Li4BiF7 (F-43m, #216) by ML-r2SCAN+U => average electron effective mass 1.97 m_e
TlSeO2F (Cc) by ML-r2SCAN+rVV10 => average electron effective mass 1.07 m_e
C2H8N6O2 (Pna2_1, #33) by ML-r2SCAN+rVV10 => average electron effective mass 5.2 m_e
RaLa2CoS5 (Cc, #9) by ML-r2SCAN+rVV10 => average electron effective mass 4.0 m_e
Zr2I3Cl3 (P-62m, #189) by ML-r2SCAN+rVV10 => average electron effective mass 1.48 m_e
CsLiHfSe3 (P2_12_12_1, #19) by ML-r2SCAN+rVV10 => average electron effective mass 0.97 m_e
Ba2La2Ge4O13 (C2/c, #15) by ML-r²SCAN => average electron effective mass 0.48 m_e
SrLaMnWO6 (I-4, #82) by ML-r²SCAN => average electron effective mass 3.2 m_e
CaBiO2H (P2_1/m, #11) by ML-r2SCAN+rVV10 => average electron effective mass 0.63 m_e
CsAg2I3 (P-4m2) by ML-r2SCAN+rVV10 => average electron effective mass 0.30 m_e
Sr3LaN3 (Cmcm, #63) by ML-r²SCAN => average electron effective mass 0.40 m_e
RaSr2P2 (P-3m1, #164) by ML-r²SCAN => average electron effective mass 0.57 m_e
Ca3LaTaV2WO12 (P2_1, #4) by ML-r2SCAN+U => average electron effective mass 3.2 m_e
Al2TeS4 (I4/m) by ML-r2SCAN+rVV10 => average electron effective mass 0.87 m_e
C24H20N4 (I-42m, #121) by ML-r2SCAN+rVV10 => average electron effective mass 3.2 m_e
C8H13SO6 (P3m1, #156) by ML-r2SCAN+rVV10 => average electron effective mass 6.7 m_e
Li2GaAlSe4 (Pc, #7) by ML-r²SCAN => average electron effective mass 0.47 m_e
Zn2NiF6 (C2/m, #12) by ML-r2SCAN+U => average electron effective mass 1.44 m_e
Ti3Zn3Sb4O16 (Cm, #8) by ML-r²SCAN => average electron effective mass 2.66 m_e
SnGe2KrCl2F8 (I4/mmm, #139) by ML-r2SCAN+rVV10 => average electron effective mass 0.74 m_e
C26H22Na2F14O4S2 (P-1, #2) by ML-r2SCAN+rVV10 => average electron effective mass 6.3 m_e
NaBe2AlF8 (C2/m) by ML-r²SCAN => average electron effective mass 0.65 m_e
Ca3AsCl3 (P2_1/m, #11) by ML-r²SCAN => average electron effective mass 0.58 m_e
La3ZnCoO6 (C2/c) by ML-r2SCAN+U => average electron effective mass 1.86 m_e